Estimated by a model fitted to DFT

ZnTe, Li(Zn)-Nb(Zn) pair by ML-predicted hybrid DFT (HSE06) (remark: shallow levels aren't counted) => transition level above valence band (0/-1) 1.6 eV
h-BN, Ba(B)-Mg(B) pair by ML-estimated hybrid DFT (HSE06) => binding energy (positive if they attract) (between neutral defects) 2.2 eV